At the ML-r2SCAN+rVV10 level, the cesium calcium antimonide CsCaSb (space group P4/nmm) shows an effective mass of electrons of 0.53 m_e.

At the ML-r2SCAN+U and HSE06 level, Li5Mn7O16 (space group Pnnm) shows an electronic part of the relative permittivity (ε_el) of 5.09.

According to ML-r2SCAN+rVV10 with HSE06 band edges, the NiAl (110)–1L-WS2 interface (remark: this method failed a lab check) has an electron Schottky barrier of 0.68 eV.

According to ML-r2SCAN+rVV10, amorphous P2O5/BaO-doped SiO2 (9.3 mol% P2O5 and 5.5 mol% BaO) (remark: a learned potential made the glass) has a ρ of 2.44 g/cc.

At the ML-DFT (r2SCAN) level, Au2Ag3Zn intermetallic (space group R-3) shows an intraband plasma frequency of 7.54 eV.

At the ML-DFT (r2SCAN) level, a-HfO2 covered by Mg3Au, interfacial oxygen 4.5 nm⁻² (remark: a learned potential made the glass) shows a work of separation with slabs frozen at the interface geometry of 3.40 J/m^2.

At the ML-hybrid DFT (HSE06) level, a Pb_Si center in CdBeSi2P4 (space group I-4) (remark: further charges may be stable) shows a (-/0) thermodynamic transition level above the valence band edge of 1.83 eV.

At the ML-DFT (LDA) level, the (131) surface of ZrTi2Ge (space group Cmcm) shows a vacuum work function of 4.26 eV.